# ML estimates

| Compound | Space group | Method | Electron effective mass along the c axis [m0] |
|---|---|---|---|
| rhombohedral MgNiTeSe | R3m, no. 160 | ML-r2SCAN+rVV10 | 1.55 |
| monoclinic Li8Y2Be2GeO13 | P21/m, no. 11 | ML-DFT (r2SCAN) | 2.01 |
| BaLu2S2O2 | Pnma | ML-DFT (r2SCAN) | 1.00 |
| orthorhombic AgTiWO5F | Fmm2, no. 42 | ML-DFT (r2SCAN) | 2.31 |
| tetragonal EuCuSI | P4/nmm, no. 129 | ML-DFT (r2SCAN) | 0.84 |
| monoclinic KAg(AsO3)2 | C2/m, no. 12 | ML-DFT (r2SCAN) | 0.51 |
| orthorhombic InO2H | Pnnm, no. 58 | ML-DFT (r2SCAN) | 0.281 |
| hexagonal NaTl3Mo2O8 | P63mc, no. 186 | ML-DFT (r2SCAN) | 4.7 |